ML-r2SCAN+rVV10 gives a-Al–Hf–O (30.3 at.% Al, 8.1 at.% Hf and 61.6 at.% O) (remark: a learned potential made the glass) a mass density (ρ) of 4.88 g cm⁻³. ML-r2SCAN+rVV10 predicts that amorphous Ag13Ga10Se72S5 (remark: a learned potential made the glass) has a mass density (ρ) of 5.02 g cm⁻³. ML-r2SCAN+rVV10 predicts that amorphous Hf86Al14 oxide (remark: a learned potential made the glass) has a mass density (ρ) of 8.86 g cm⁻³. ML-r2SCAN+rVV10 gives a-TiSeS (atomic ratio Ti:Se:S = 22:39:39) (remark: a learned potential made the glass) a mass density (ρ) of 3.61 g cm⁻³. ML-r2SCAN+rVV10 gives amorphous Fe54Si46 oxide (remark: a learned potential made the glass) a mass density (ρ) of 3.40 g cm⁻³. ML-r2SCAN+rVV10 gives a-GeAsSe (atomic ratio Ge:As:Se = 11:29:60) (remark: a learned potential made the glass) a mass density (ρ) of 4.30 g cm⁻³. ML-r2SCAN+rVV10 predicts that a-Ca–Ta–Ba–B–O (16 at.% Ca, 12.4 at.% Ta, 8.4 at.% Ba, 3.2 at.% B and 60.1 at.% O) (remark: a learned potential made the glass) has a mass density (ρ) of 5.37 g cm⁻³. ML-r2SCAN+rVV10 predicts that amorphous Hf69Pt31 oxynitride with 22% N (remark: a learned potential made the glass) has a mass density (ρ) of 9.78 g cm⁻³. ML-r2SCAN+rVV10 gives a-Hf–Ta–Ti–O (29 at.% Hf, 2.3 at.% Ta, 1.6 at.% Ti and 67.1 at.% O) (remark: a learned potential made the glass) a mass density (ρ) of 9.16 g cm⁻³. ML-r2SCAN+rVV10 predicts that amorphous Ga23Y24Sb7Se46 (remark: a learned potential made the glass) has a mass density (ρ) of 5.15 g cm⁻³. ML-r²SCAN gives amorphous La38Ca41Ta21 (remark: a learned potential made the glass) a mass density (ρ) of 5.07 g cm⁻³. ML-r2SCAN+rVV10 predicts that a-Al–Y–B–O (30.8 at.% Al, 6 at.% Y, 3.2 at.% B and 60 at.% O) (remark: a learned potential made the glass) has a mass density (ρ) of 3.44 g cm⁻³.